Every entry in this file is a machine-learned estimate of what the listed functional would return, not a calculated or measured result. Some random noise has been added.

This section concerns the Ti interstitial at the boundary between Si(111) and a film of YB2 (relaxed from COD 1510853) (remark: an idealized interface), whose segregation energy (energy change on moving the dopant from inside the semiconductor to its most stable interface site) in ML-predicted r2SCAN is about -0.7 eV.
In the case of the B interstitial sitting between the Nb3Ga2 film and the Si(110) surface (remark: an idealized interface), the segregation energy (negative when the best interface site is more stable than a site inside the semiconductor) from ML-predicted r2SCAN is about -3.07 eV.
The ML-predicted r2SCAN result for the segregation energy of vanadium at an interstitial site placed at the V5Si3-on-Ge(001) interface (remark: an idealized interface) is about -3.7 eV.
The short answer is that the ML-predicted r2SCAN interfacial segregation energy (energy at the preferred interface site, taking the semiconductor interior as zero) for an interface between TaC and SiGe(110) containing a substitutional C atom (remark: an idealized interface) is about -1.8 eV.
In the case of the W (bcc)/Si(001) heterointerface hosting an interstitial Sc atom (remark: an idealized interface), the interfacial segregation energy (energy at the preferred interface site, taking the semiconductor interior as zero) from ML-predicted r2SCAN is about -2.4 eV.
For one Fe atom in an interstitial position placed at the ErSi (CrB type)-on-Si(110) interface (remark: an idealized interface), the interfacial dopant segregation energy at the ML-predicted r2SCAN level of theory is -2.2 eV.
With ML-predicted r2SCAN, the solute segregation energy (energy with the dopant at its preferred interface site less that with it in the semiconductor) for a single Co interstitial at the interface between Fe and Ge(110) (remark: an idealized interface) is -1.45 eV.
Property: bulk-to-interface segregation energy; system: interstitial Cl at the interface of Si(001) with an overlayer of ScP (remark: an idealized interface); ML-predicted r2SCAN value: about -4.92 eV.
Based on ML-predicted r2SCAN, the interfacial segregation energy for the NiGe (MnP type)/SiGe(110) heterointerface hosting Sb on the Si sublattice (remark: an idealized interface) is estimated at -1.1 eV.
The entry for substitutional Mg at the plane of contact between Sc3In and Si(110) (remark: an idealized interface) records the ML-predicted r2SCAN segregation energy (minimum dopant energy over interface sites minus its energy within the semiconductor) as -2.54 eV.
Question: For Sn on a host lattice site at the interface of Si(001) with an overlayer of Zr3In (remark: an idealized interface), what is the best-site segregation energy (interface minus semiconductor interior) in ML-predicted r2SCAN? Answer: -0.21 eV.
The ML-predicted r2SCAN value of the dopant segregation energy for Sn on the Si sublattice in the interfacial region of LaGa2 (relaxed from COD 8101139)/Si(110) (remark: an idealized interface) is -1.0 eV.
